Surrogate-model predictions

Task: estimate the ML-predicted r²SCAN+rVV10 result for a sillenite-type Bi12GeO20(110)/orthorhombic scandium aluminate (100) junction.
Answer: work of separation 1.17 J/m²

Task: estimate the ML-predicted r²SCAN+rVV10 result for a tetragonal strontium orthotitanate (001)/orthorhombic strontium pyroniobate (010) junction.
Answer: work of separation 1.1 J/m²

Task: estimate the ML-predicted r²SCAN+rVV10 result for P42/mnm ZnF2(100) on P42/mnm MgSb2O6(100).
Answer: work of separation 2.33 J/m²

Task: estimate the ML-predicted r²SCAN+rVV10 result for a B1 neodymium monotelluride (100)/tetragonal Ba2Nb5O9(001) junction.
Answer: work of separation 1.23 J/m²

Q: What does ML-predicted r²SCAN+rVV10 give for a body-centered cubic tantalum(110)/tantalum nitride (10-11) (P-6m2) junction?
A: The work of separation is 4.9 J/m².

Task: estimate the ML-predicted r²SCAN+rVV10 result for a cubic germanium(110)/defect chalcopyrite zinc indium selenide (100) junction.
Answer: work of separation 1.02 J/m²

Q: What does ML-predicted r²SCAN+rVV10 give for Pm-3m LaAlO3(110) on C2/m MnPS3(001)?
A: The work of separation is 0.34 J/m².

Q: What does ML-predicted r²SCAN+rVV10 give for P63mc Ru7B3(11-20) on Fd-3m HfMo2(110)?
A: The work of separation is 5.71 J/m².

Task: estimate the ML-predicted r²SCAN+rVV10 result for an orthorhombic lead chloride (100)/orthorhombic germanium monosulfide (100) junction.
Answer: work of separation 0.22 J/m²

Q: What does ML-predicted r²SCAN+rVV10 give for a γ-Mg2GeO4(111)/rhombohedral aluminum carbide (0001) junction?
A: The work of separation is 1.75 J/m².

Task: estimate the ML-predicted r²SCAN+rVV10 result for P63/mmc WS2(0001) on P63/mmc LiO(0001).
Answer: work of separation 0.46 J/m²

Q: What does ML-predicted r²SCAN+rVV10 give for a Cu3Au-type NbIr3(111)/orthorhombic ruthenium diboride (001) junction?
A: The work of separation is 4.31 J/m².